Machine-learning estimates, not calculations

zinc-blende ZnTe, one Mn atom in place of a host Zn atom with one Al atom in place of a host Zn atom as its nearest neighbour | ML-estimated HSE06 | binding energy (attraction positive) for Al_Zn(+1) + Mn_Zn(-1) → Al_Zn–Mn_Zn(0): 0.44 eV
SiGe, ordered as zinc blende (the real alloy is random), substitutional Be on the Ge site next to interstitial C | ML-predicted HSE06 | pair binding energy at total charge -1: 1.62 eV
cubic Sc2O3 (Ia-3), Sb_Sc-Li_i pair | ML-HSE06 | energy released by the reaction Sb_Sc(+2) + Li_i(+1) → Sb_Sc–Li_i(+3): -0.36 eV
zinc-blende InP, 1NN complex of the Ni_i defect with interstitial H | ML-predicted HSE06 | Fermi-level-dependent binding energy at the conduction band's bottom: 0.53 eV
4H-SiC, Si monovacancy in the first coordination shell of one As atom in place of a host C atom | estimated HSE06 | stabilization energy of the pair in As_C(+1) + v_Si(-1) → As_C–v_Si(0): 3 eV
wurtzite GaN, 1NN complex of La at a site normally held by Ga with the As_N substitutional defect | ML-predicted HSE06 | binding energy (Fermi level at the valence band's top): 0.44 eV
HfZrO4 (Pc), K at a site normally held by Zr next to one La atom in place of a host Zr atom, an ordered alloy | ML-predicted HSE06 | charge-conserving binding energy for K_Zr(-3) + La_Zr(-1) → K_Zr–La_Zr(-4): -0.28 eV
C (Fd-3m), substitutional S on the C site paired with Se occupying one C site at nearest-neighbour distance | estimated HSE06 | binding energy for S_C(+1) + Se_C(0) → S_C–Se_C(+1): 1.48 eV
diamond-cubic Ge (Fd-3m), Zn replacing a Ge atom paired with a vacancy on the Ge site | ML-predicted HSE06 | binding energy when E_F lies at the conduction band's bottom: -0.1 eV
wurtzite ZnO, Y on Zn's site next to interstitial Zn | ML-predicted HSE06 | energy released by the reaction Y_Zn(+1) + Zn_i(+2) → Y_Zn–Zn_i(+3): -0.9 eV
rutile SnO2, F at an O site next to a N interstitial | surrogate HSE06 | fixed-charge binding energy (q = +1): 0.26 eV
wurtzite AlN (P63mc), W_Al substitutional defect in the first coordination shell of substitutional Si on the Al site | ML-HSE06 | binding energy evaluated at mid-gap: -0.42 eV
silicon, Ge on Si's site next to Pt on Si's site | ML-HSE06 | energy gain upon Ge_Si(0) + Pt_Si(+1) → Ge_Si–Pt_Si(+1): 0.06 eV
polar orthorhombic HfO2, K interstitial directly beside a single W atom replacing Hf | ML-predicted HSE06 | binding energy of the 0 complex: 0.54 eV
cubic Y2O3, nearest-neighbour pair of one Ga atom in place of a host Y atom and the N_i defect | ML-estimated HSE06 | binding energy of the 0 complex: 0.85 eV
alpha-quartz SiO2 (P3221), first-neighbour pair formed by substitutional Ca on the Si site and one O atom in an interstitial position | ML-predicted HSE06 | defect-pair binding energy for Ca_Si(-2) + O_i(0) → Ca_Si–O_i(-2): 0.96 eV